Estimated by a model fitted to DFT

[surrogate r²SCAN+rVV10] Sc(0001) on a ZrO₂(100) (polar orthorhombic hafnia structure) substrate (remark: this method failed a lab check: a work of adhesion's change between two substrates): work of separation = 2.65 J/m²
[surrogate r²SCAN+rVV10] NaErS₂(10-14)/LaOCl(001) interface: work of separation = 0.7 J/m²
[surrogate r²SCAN+rVV10] Co₂B(101)/RuB₂(110) interface: work of separation = 4.16 J/m²
[surrogate r²SCAN+rVV10] Cu(111) on a TiSi₂(001) (C49 structure) substrate (remark: this method has passed no lab check, and failed one on pairs that react): work of separation = 2.96 J/m²
[surrogate r²SCAN+rVV10] Ca₂Sn(100)/YVO₄(110) interface: work of separation = 0.96 J/m²
[surrogate r²SCAN+rVV10] Pd₁₆S₇(110)/YRh₂(110) interface: work of separation = 3.44 J/m²
[surrogate r²SCAN+rVV10] ThN(100)/HoRh(100) interface: work of separation = 3.11 J/m²
[surrogate r²SCAN+rVV10] Fm-3m TiN(100) on I41md NbP(101): work of separation = 1.39 J/m²
[surrogate r²SCAN+rVV10] TaAs(001)/SnO(001) interface (remark: this method failed a lab check: work of separation): work of separation = 1.89 J/m²
[surrogate r²SCAN+rVV10] TiC(100)/BiOI(001) interface (remark: this method failed a lab check: work of separation): work of separation = 0.29 J/m²
[surrogate r²SCAN+rVV10] WC(11-20)/Ru₇B₃(0001) interface: work of separation = 5.38 J/m²
[surrogate r²SCAN+rVV10] Mg(10-10)/CaHBr(001) interface (remark: this method failed a lab check: work of separation): work of separation = 0.15 J/m²